Machine-learning estimates, not calculations

Within ML-r2SCAN+rVV10, Fm-3m Co2FeSi(110) on P-6m2 WC(10-10) is found to have a work of separation per unit area of 4.23 J/m^2.
the NiAl (110)/Ti3AlC (110) interface was studied in ML-r2SCAN+rVV10, where its work of separation per unit area equals 3.91 J/m^2.
the Ru (10-11)/Ta2O5 (100) interface was studied in ML-r2SCAN+rVV10 (remark: this method failed a lab check: work of separation), where its work of separation per unit area equals 1.62 J/m^2.
P63/mmc Mg(10-10) on Pm-3m ErMg(110) was studied in ML-r2SCAN+rVV10, where its work of separation per unit area equals 1.74 J/m^2.
the Rh (100)/TaMoN (001) interface was studied in ML-r2SCAN+rVV10, where its work of separation per unit area equals 3.16 J/m^2.
Within ML-r2SCAN+rVV10, P4/mmm CoPt(100) on Pm-3m Cu3Au(111) is found to have a work of separation per unit area of 3.24 J/m^2.
Within ML-r2SCAN+rVV10, the RhSi (100)/hexagonal GaN (10-10) interface (remark: this method failed a lab check: work of separation) is found to have a work of separation per unit area of 2.12 J/m^2.
Within ML-r2SCAN+rVV10, Cu (111)/M′-fergusonite-type YTaO4 (−111) (remark: this method failed a lab check: a work of adhesion's change between two substrates) is found to have an interface separation energy of 0.74 J/m^2.
the LaCu2 (0001)/Li3As (0001) interface was studied in ML-r2SCAN+rVV10 (remark: this method failed a lab check: work of separation), where its work of separation per unit area equals 1.46 J/m^2.
Fd-3m LiGa(111) on P63/mmc Sr(0001) was studied in ML-r2SCAN+rVV10, where its work of separation per unit area equals 1.15 J/m^2.
Within ML-r2SCAN+rVV10, Ni(111) on MoSi2(001) (molybdenum disilicide structure) (remark: this method has passed no lab check, and failed one on pairs that react) is found to have an interface separation energy of 4.58 J/m^2.
Fm-3m YSb(100) on Fm-3m Co2MnAl(100) was studied in ML-r2SCAN+rVV10, where its work of separation per unit area equals 2.25 J/m^2.
Within ML-r2SCAN+rVV10, Fm-3m PbTe(100) on R-3m Ca2AsI(10-14) is found to have a work of separation per unit area of 0.87 J/m^2.
the TaP (101)/Ta5B6 (010) interface was studied in ML-r2SCAN+rVV10, where its work of separation per unit area equals 4.26 J/m^2.
the LaBi (100)/Au (111) interface was studied in ML-r2SCAN+rVV10, where its work of separation per unit area equals 1.55 J/m^2.
the Pm (0001)/Pt2Te3 (0001) interface was studied in ML-r2SCAN+rVV10, where its work of separation per unit area equals 1.98 J/m^2.